Learned estimates of DFT results for known or invented materials:

With ML-r²SCAN, we obtain for Ba7Br2F12 in P-6 (at T = 300 K) a median phonon mean free path for heat conduction of 13 nm.

With ML-r²SCAN, we obtain for KMgHF2 in P2/m (at T = 300 K) a median phonon mean free path for heat conduction of 10 nm.